Surrogate-model predictions for possibly hypothetical materials.

We ran ML-DFT (r2SCAN) on Hf12Ge3P2C6N (No. 47) and found that its atomisation energy per atom including spin-orbit effects is 6.98 eV per atom.
When Nb2Sn (P63/mmc) is calculated with ML-DFT (r2SCAN), the atomisation energy per atom including spin-orbit effects is 5.38 eV per atom.
We ran ML-DFT (r2SCAN) on La5Cu2Sn (No. 140) and found that its atomisation energy per atom including spin-orbit effects is 4.09 eV per atom.
When Rh5Ni3 (No. 38) is calculated with ML-DFT (r2SCAN), the atomisation energy per atom including spin-orbit effects is 4.95 eV per atom.
When Ba6Pt2O (P-31m) is calculated with ML-r2SCAN+rVV10, the atomisation energy per atom including spin-orbit effects is 4.01 eV per atom.
When ordered NbIn0.5Ga0.5 (No. 123) is calculated with ML-DFT (r2SCAN), the atomisation energy per atom including spin-orbit effects is 4.60 eV per atom.
We ran ML-DFT (r2SCAN) on CoPtZn6 (P-3m1) and found that its atomisation energy per atom including spin-orbit effects is 2.50 eV per atom.
When La3Sn4Au4 (No. 71) is calculated with ML-DFT (r2SCAN), the atomisation energy per atom including spin-orbit effects is 4.26 eV per atom.
When Lu(CH2)2 (I41/amd) is calculated with ML-DFT (r2SCAN), the atomisation energy per atom including spin-orbit effects is 4.39 eV per atom.
We ran ML-DFT (r2SCAN) on SrPd3In2 (No. 191) and found that its atomisation energy per atom including spin-orbit effects is 3.81 eV per atom.
We ran ML-DFT (r2SCAN) on La2RhIr4Ge3 (P-4m2) and found that its atomisation energy per atom including spin-orbit effects is 5.74 eV per atom.
We ran ML-DFT (r2SCAN) on Cu2MgSnSe4 (copper magnesium tin selenide) (No. 111) and found that its atomisation energy per atom including spin-orbit effects is 3.39 eV per atom.